Mg$_{2}$RuO$_{4}$ (Fd$\bar{3}$m, cubic), at 300 K; ML-r²SCAN; lattice thermal conductivity κ$_{l}$ in the absence of isotopic disorder 12.5 W m-1 K-1
GaVO$_{4}$ (Cc, monoclinic), at 300 K; ML-r²SCAN; lattice thermal conductivity κ$_{l}$ in the absence of isotopic disorder 2.14 W m-1 K-1
MgNi$_{2}$O$_{4}$ (I4$_{1}$/amd, tetragonal), at 300 K; ML-r²SCAN+U; lattice thermal conductivity κ$_{l}$ in the absence of isotopic disorder 22.1 W m-1 K-1
WBr2Ti2 (C2, monoclinic), temperature: 300; ML-r²SCAN+rVV10; isotopically pure average lattice thermal conductivity at 300 K (r2SCAN, BTE) 4.4 W m-1 K-1